# Surrogate-model predictions for materials that may not exist

Within ML-r2SCAN+rVV10, F₆PdRb₂ (space group Fm-3m) is found to have a mass per unit volume of 4.15 g cm⁻³.